# Properties predicted by machine learning for known or invented materials

compound  method  remark  electron Schottky barrier [eV]
GaAs(100)–Zr2Rh interface  ML-r2SCAN with HSE06 band edges  this method failed a lab check  0.47
c-BN(110)–Ta2Si interface  ML-r2SCAN with HSE06 band edges  this method failed a lab check  3.06